Surrogate-model predictions

Calculations on vacancy-assisted diffusion of substitutional Na on C sites in 4H-SiC (1+ charge state) with ML-predicted HSE06 yield a migration barrier of 4.11 eV.
Calculations on Hf migration by the vacancy mechanism in CaF2 (Fm-3m) (fluorite-type, on Ca's site, paired with a vacancy of Ca, charge 0) with ML-predicted r2SCAN yield a migration barrier of 2.94 eV.
Calculations on vacancy-assisted diffusion of substitutional W on Zn sites in zinc-blende ZnS (neutral charge state) with estimated r2SCAN yield a migration barrier of 2 eV.
Calculations on W migration by the interstitial mechanism in GaN (P63mc) (wurtzite, charge +4) with ML-r2SCAN yield a migration barrier of 1.48 eV.
With ML-r2SCAN, we obtain for vacancy-assisted diffusion of substitutional B on Hf sites in polar orthorhombic HfO$_{2}$ (5- charge state) a migration barrier of 2 eV.
With ML-estimated r2SCAN, we obtain for vacancy-assisted diffusion of substitutional Ga on C sites in rock-salt TiC a migration barrier of 4.88 eV.
With estimated r2SCAN, we obtain for interstitial S diffusion in cuprite Cu$_{2}$O (2+ charge state) a migration barrier of 0.64 eV.